ML estimates for materials that may not exist

ML-r2SCAN run on Ga3Pd4Ge2Si2 [Immm] finished: modulus of elasticity in shear = 24.9 GPa
ML-r2SCAN run on cubic Zr6Al2N [Fm-3m, cubic] finished: modulus of elasticity in shear = 39.9 GPa
ML-r2SCAN+rVV10 run on rhombohedral TlCu3Pd6SiTe13 [R3, rhombohedral] finished: modulus of elasticity in shear = 19.0 GPa
ML-r2SCAN run on monoclinic SrZnB2O5 [C2, monoclinic] finished: modulus of elasticity in shear = 31.9 GPa
ML-r2SCAN run on tetragonal HfSiAs [I4/mmm, tetragonal] finished: modulus of elasticity in shear = 85 GPa
ML-r2SCAN+rVV10 run on orthorhombic NaSr4LaMn3As6 [Fmmm, orthorhombic] finished: modulus of elasticity in shear = 32.9 GPa
ML-r2SCAN run on rhombohedral Hf3B4N [R-3m, rhombohedral] finished: modulus of elasticity in shear = 225 GPa
ML-r2SCAN run on hexagonal Tc4Os2CN [P-6m2, hexagonal] finished: modulus of elasticity in shear = 229 GPa